Estimates, from a fitted model

Each compound, then its ML-estimated lattice parameter a [nm]
tetragonal CuAl0.94Zn0.06Se2 (I-42d): 0.5597
hexagonal Na6FeS4 (P63mc): 0.906
Ce0.06Gd0.94Ni3 (R-3m): 0.5024
InRhS2 (F-43m): 0.5173
C6FeMg3O8 (P-62m): 0.874